The following values are all machine-learning estimates of the named functional's results, rather than calculations or measurements. Some random noise has been added.

Using estimated DFT (r2SCAN), we find that the relaxed work of adhesion for LiF (001) (rock salt structure) covered first with 4.2e14 Zr atoms per square centimetre and then with Al (001) (remark: not checked against measurements) is about 0.73 J m-2.
For reference, the estimated DFT (r2SCAN) relaxed film-substrate work of separation for In (101)/B-terminated MgB2 (0001) (aluminium diboride structure) with Mg at a coverage of 0.88 ML between film and substrate (remark: not checked against measurements) is about 1.5 J m-2.
The estimated r2SCAN+rVV10 functional places the relaxed work of separation (cost per unit area of detaching the film, with the impurity on the more favourable face) for TiB (101) (FeB structure) covered first with 4.3 atoms/nm² of Cr and then with Mg (0001) (remark: this method has passed no lab check, and failed one on pairs that react) at 2.2 J m-2.
The estimated r2SCAN+rVV10 relaxed separation work (lower of the values for leaving the impurity on the film or on the substrate) for the interface between Cr (110) and N-terminated TaN (11-21) (ε-TaN structure) containing S at a dose of 1.0e15 cm^-2 (remark: this method has passed no lab check, and failed one on pairs that react) is 1.1 J m-2.
With exchange and correlation described by estimated r2SCAN+rVV10, the interfacial work of separation for the Cr (110)/Na2O (111) (antifluorite structure) stack with 0.38 ML of O between the layers (remark: this method failed a lab check: a work of adhesion's change between two substrates) is 0.7 J m-2.
The predicted work of adhesion (energy per area to part the interface into relaxed surfaces, leaving the impurity where the energy is lower) for Pd (001) on W2C (111) (ζ-Fe2N structure) with F at an areal density of 7.1 nm^-2 trapped beneath the film (remark: not checked against measurements), using estimated DFT (r2SCAN), is about 0.67 J m-2.
Note that the estimated r2SCAN+rVV10 relaxed work of adhesion for SrO-terminated SrTiO3 (001) (cubic perovskite structure) covered first with C impurities at 1.1e15 cm⁻² and then with Cu (111) (remark: this method failed a lab check: a work of adhesion's change between two substrates) is 1.17 J m-2.
